{"compound": "tetragonal K2PoMoO6", "space_group": "P-4, No. 81", "method": "ML-r2SCAN", "electron effective mass [m_0]": 1.67}
{"compound": "gallium phosphide (001)/Ag3In interface", "method": "ML-r2SCAN", "interfacial energy γ [J/m2]": 0.81}
{"compound": "orthorhombic Lu2Zn5Sn", "space_group": "Cmcm, No. 63", "method": "ML-r2SCAN", "shear modulus G [GPa]": 53}
{"compound": "monoclinic Al3ZnAg2Au12", "space_group": "C2/m, No. 12", "method": "ML-r2SCAN", "unscreened plasma frequency [eV]": 6.07}